The numbers that follow are not calculations or measurements: all are machine-learned estimates of what the specified method would give. Some random noise has been added.

The entry for the nearest-neighbour configuration of a vacancy on the As sublattice and Br substituting for As in zinc-blende AlAs records the surrogate HSE06 pair binding energy (energy of the isolated neutral defects minus that of the neutral pair) as 1.5 eV.
Estimated defect-defect binding energy for a defect pair in monolayer MoSe2 with Ni substituting for Mo next to an extra H atom on the monolayer (remark: all defects neutral) (surrogate HSE06): 1.6 eV.
For the Cr interstitial in the interfacial region of ZrSi/Ge(110) (remark: an idealized interface), the surrogate r2SCAN energy of segregation (dopant at the optimal interface site minus dopant in the semiconductor) is -2.9 eV.
System: one Au atom in an interstitial position attached to the vacancy-centred P2V cluster in Si; functional: surrogate HSE06; interstitial trapping energy (energy before capture minus energy after, neutral charge states throughout): 5.3 eV.
Turning to substitutional As located at the Ge(111)/Zr5Ge3 boundary (remark: an idealized interface), the surrogate r2SCAN segregation energy (energy change on moving the dopant from inside the semiconductor to its most stable interface site) amounts to -1.4 eV.
For a vacant As site next to one Bi atom in place of a host As atom in GaAs, surrogate HSE06 gives the pair binding strength (energy by which the neutral pair lies below its separate neutral constituents) as 0.7 eV.
The relaxed interfacial work of separation obtained with surrogate r2SCAN for the TiN(001)/MgO(110) (rock salt structure) interface with 1/4 ML of Cr (remark: not checked against measurements) is 1.4 J/m².
We report the surrogate HSE06 defect-defect binding energy for a vacancy on the As sublattice directly beside Ca on the Ga sublattice in InGaAs2 (remark: all defects neutral) as 1.8 eV.
System: the nearest-neighbour pair of the Cr_i defect and substitutional Cl in Ge; functional: surrogate HSE06; pair binding strength (energy by which the neutral pair lies below its separate neutral constituents): 2.52 eV.
When the ZrMo2/Si(111) interface with interstitial C (remark: an idealized interface) is treated with surrogate r2SCAN, the bulk-to-interface segregation energy is -3.5 eV.
As for the complex formed when one vanadium atom in an interstitial position joins a monovacancy with two Se substituted in its first shell in germanium (remark: all defects neutral), the interstitial trapping energy with surrogate HSE06 comes out at 2.11 eV.
With surrogate HSE06, the pairing energy (isolated neutral defects minus neutral pair, positive if bound) for a defect pair in germanium with Au substituting for Ge next to Hf at an interstitial site is 2.0 eV.
